Estimated by a model fitted to DFT

| Formula | Functional | Remark | W_sep [J/m²] |
|---|---|---|---|
| TbMg (111) grown on Rh₂P (111) | ML-predicted r²SCAN+rVV10 | - | 3.2 |
| Ti₆Ge₅ (110) grown on MnPd (110) | ML-predicted r²SCAN+rVV10 | - | 3.2 |
| I-4 Ni3P(110) on P21/c As2Se3(010) | ML-predicted r²SCAN+rVV10 | this method failed a lab check: work of separation | 1 |
| RhSi (100) grown on WC (101̄0) | ML-predicted r²SCAN+rVV10 | - | 3.3 |
| R-3m Y2C(0001) on P6222 NbSi2(0001) | ML-predicted r²SCAN+rVV10 | - | 2.9 |
| Ti₅Si₄ (001) grown on Ti₃InN (100) | ML-predicted r²SCAN+rVV10 | - | 3.6 |
| LaCd (110) grown on KCl (110) | ML-predicted r²SCAN+rVV10 | this method failed a lab check: work of separation | 0.5 |
| P21/m In6S7(101) on P4mm BaTiO3(100) | ML-predicted r²SCAN+rVV10 | - | 0.7 |
| Cmcm FeAl6(100) on Pm-3m PdCu3(110) | ML-predicted r²SCAN+rVV10 | - | 4 |
| CdCN₂ (011̄2) grown on RbDyS₂ (0001) | ML-predicted r²SCAN+rVV10 | - | 0.2 |
| AuSn (101̄0) grown on cubic TaN (100) | ML-predicted r²SCAN+rVV10 | - | 1.3 |
| Ti₅Te₄ (110) grown on YGa₂ (0001) | ML-predicted r²SCAN+rVV10 | - | 1.6 |
| Cmcm TaB(010) on Pm-3m MgAu(100) | ML-predicted r²SCAN+rVV10 | - | 4.1 |
| LaB₆ (111) grown on TiGe₂ (010) | ML-predicted r²SCAN+rVV10 | - | 1.6 |
| LaSn₃ (111) grown on BaMoO₄ (101) | ML-predicted r²SCAN+rVV10 | this method failed a lab check: work of separation | 0.6 |
| PbS (100) grown on LaYO₃ (001) | ML-predicted r²SCAN+rVV10 | - | 0.9 |
| Cmcm VB(010) on Fm-3m TbAs(100) | ML-predicted r²SCAN+rVV10 | - | 3.1 |
| P4/mbm Nb3Si2(100) on Cmcm InI(001) | ML-predicted r²SCAN+rVV10 | this method failed a lab check: work of separation | 1.6 |
| GeSe (100) grown on MnTe (101̄2) | ML-predicted r²SCAN+rVV10 | - | 0.4 |
| Os (0001) grown on HfC (100) | ML-predicted r²SCAN+rVV10 | - | 3.6 |
| Ag (110) grown on V₃Sn (100) | ML-predicted r²SCAN+rVV10 | - | 2.5 |
| IrSi (010) grown on Pd₇Se₄ (110) | ML-predicted r²SCAN+rVV10 | - | 2.8 |
| ScGe (001) grown on PtTe (0001) | ML-predicted r²SCAN+rVV10 | - | 1.1 |
| Fd-3m MgCu2(100) on I4/mmm NbGa3(001) | ML-predicted r²SCAN+rVV10 | - | 2.7 |
| lithium niobate-structured LiTaO₃ (101̄0)–Ce (111) interface | ML-predicted r²SCAN+rVV10 | this method failed a lab check: a work of adhesion's change between two substrates | 1.9 |
| F-43m GaAs(110) on Fddd RuAl2(001) | ML-predicted r²SCAN+rVV10 | - | 1.6 |
| Fd-3m HfW2(111) on F-43m CdTe(111)B | ML-predicted r²SCAN+rVV10 | this method failed a lab check: work of separation | 2.6 |
| W(110) on YSi(111) (CrB structure) | ML-predicted r²SCAN+rVV10 | this method has passed no lab check, and failed one on pairs that react | 3.3 |
| rock salt-structured BaO (001)–CoAl (110) interface | ML-predicted r²SCAN+rVV10 | this method failed a lab check: a work of adhesion's change between two substrates | 0.7 |
| TaN (101̄0) [P6̄2m] grown on Ac (100) | ML-predicted r²SCAN+rVV10 | - | 3.3 |
| P63/mmc Co(0001) on P-3m1 SrMg2As2(0001) | ML-predicted r²SCAN+rVV10 | this method failed a lab check: work of separation | 1.4 |
| Pnma Pt3Ge2(100) on R-3c Ni3C(11-23) | ML-predicted r²SCAN+rVV10 | - | 3.3 |